# Neural-network predictions for possibly hypothetical materials (not simulated directly)

With ML-r2SCAN+rVV10, we obtain for P63/mmc Ti2AlC(0001) on P63mc CdS(11-20) (remark: this method failed a lab check) a work of separation of 2.90 J m⁻².

With ML-r2SCAN+rVV10, we obtain for a neutral missing Cl atom (V_Cl) in Na2ICl5 (No. 5) (Cl-rich) a defect formation energy of 1.31 eV.

Calculations on Al at the Sn position (Al_Sn) in Ga4SnO7 (No. 31) with ML-DD-RSH-CAM (remark: further charges may be stable) yield an E(−/0) - E_VBM of 4.55 eV.

Calculations on the (100) surface of LiLaCl4 (P21/c) (from the bulk band edges) with ML-HSE06 yield an ionization potential (IP) of 8.79 eV.

With ML-r2SCAN+rVV10, we obtain for CdSnP2(101) on Ag3PO4(100) (remark: this method failed a lab check) a work of separation of 1.35 J m⁻².

Calculations on Sr2AgBi3 (No. 25) with ML-r2SCAN+rVV10 yield a modulus of rigidity of 10.8 GPa.

Calculations on a Ga0.4375Al0.5625P/CdTe heterostructure (substrate: InAs(110)) with ML-HSE06 + SOC (remark: this method failed a lab check) yield a hole barrier from Al0.5625Ga0.4375P into CdTe of -0.39 eV.

With ML-r2SCAN, we obtain for NiCuMg14O16 (No. 47) an electron effective mass m* of 4.3 m_e.

Calculations on CaMnSn (No. 189) with ML-PBEsol + SOC yield an electrical resistivity at 300 K of 100 μΩ-cm.

Calculations on non-crystalline Ge0.35Si0.35S0.3 with ML-r2SCAN with HSE06's shift (remark: a learned potential made the glass; this method failed a lab check) yield a predicted Tauc gap energy ET of 1.05 eV.

Calculations on Lu7ScO12 (No. 24) with ML-HSE06 yield an optical permittivity ε_opt of 3.64.

Calculations on Ba2Ni2Ge2N (No. 12) with ML-r2SCAN yield a predicted energy band gap of 0.00 eV.